According to ML-r2SCAN+rVV10 with HSE06 band edges, a film of Cu (111) on BaO-terminated BaSnO₃ (001) (cubic perovskite structure) has an n-type Schottky barrier height of -0.07 eV. According to ML-r2SCAN+rVV10 with HSE06 band edges, a film of Pt (111) on Li₂O (111) (antifluorite structure) has an n-type Schottky barrier height of 5.45 eV. At the ML-r2SCAN+rVV10 with HSE06 band edges level, a film of CuAu (101) on BaO-terminated BaZrO₃ (001) (cubic perovskite structure) shows an n-type Schottky barrier height of 2.30 eV. According to ML-r2SCAN+rVV10 with HSE06 band edges, RuAl(110) on CeO2(111) (fluorite structure) has an n-type Schottky barrier height of 0.76 eV.